Compound, Symmetry, System, Method, Remark, Result
CaSc4La, P4/mmm, -, ML-r²SCAN, -, plasma energy 2.31 eV
amorphous SiO2/HfO2 gate stack with 75% Pr–25% Nb oxide dipole layer, -, -, ML-r²SCAN, a learned potential made the glass; this method failed a lab check; the HfO2 is largely crystalline, ΔVth -0.463 V
Al(001) on Hf-ended SrHfO3(010) (orthorhombic perovskite structure), -, -, ML-r2SCAN+rVV10, this method failed a lab check, ideal work of separation (W_sep) 1.21 J m-2
monolayer ZrS2 on NiSi2(111), -, -, ML-r2SCAN+rVV10 with HSE06 band edges, this method failed a lab check, electron Schottky barrier 0.41 eV
single-layer SnS on a PdBi2 electrode, -, -, ML-r2SCAN+rVV10 with HSE06 band edges, this method failed a lab check, electron Schottky barrier 0.79 eV
Co3Y on an a-HfSiO4 substrate, -, -, ML-r²SCAN, a learned potential made the glass, work of adhesion Wad for rigid separation 2.14 J m-2
Y5Al3, I4/mcm, -, ML-r²SCAN, -, ΔEf -0.35 eV atom⁻¹
In5Rh2Sc4, P2/m, -, ML-r²SCAN, -, plasma energy 3.93 eV
Li7AlGe4Au2Cl20 (001) surface, P-4m2, -, ML-r²SCAN, -, specific surface energy 0.08 J m-2
Ir5Ni2Co4Fe4, P1, -, ML-r²SCAN, -, plasma energy 3.53 eV
V12Ag11TlF72, C2/m, -, ML-HSE, -, estimated VBM–CBM gap 2.11 eV
ScCu2Ga on CdSe(0001), -, -, ML-r2SCAN with HSE06 band edges, this method failed a lab check, electron Schottky barrier -0.58 eV
KErF4, Pcca, -, ML-r²SCAN, -, hole effective mass 11.8 m₀
Co4RbSb12, Im-3, -, ML-r2SCAN+rVV10, -, ΔEf -0.15 eV atom⁻¹
Mo3Tl on an a-ZrO2 substrate, -, -, ML-r²SCAN, a learned potential made the glass, work of adhesion Wad for rigid separation 1.02 J m-2
amorphous 39.9In2O3–42ZnO–18.2HfO2 (mol%), -, -, ML-r2SCAN+rVV10, a learned potential made the glass, volumetric mass density 7.00 g/cm3
Cu5SiSnGe10, P-1, -, ML-r²SCAN, -, bulk modulus B 80 GPa
Pt in Al at 750 K, -, -, ML-r²SCAN, -, Gibbs free energy of grain boundary segregation -0.56 eV
AgPdS2O8, C2/m, at 300 kelvin, ML-r²SCAN, -, lattice thermal conductivity without isotope scattering 1.40 W/(m·K)
YH2(111) on a CaMg2As2(0001) substrate, -, -, ML-r2SCAN+rVV10 with HSE06 band edges, this method failed a lab check, electron Schottky barrier 0.57 eV
amorphous Si85Mg12Y3 oxide, -, -, an ML model of a learned potential, -, volumetric mass density 2.32 g/cm3
Zr3Rh2Pd, P4/mmm, (113) surface, ML-r²SCAN, -, r²SCAN ΔE_ads(S) -3.38 eV
Y3SnS6, Cmc21, (110) surface, ML-r2SCAN+rVV10, -, specific surface energy 0.59 J m-2
TiN(001)/NiGe(111), -, -, ML-r2SCAN+rVV10, this method failed a lab check, ideal work of separation (W_sep) 1.57 J m-2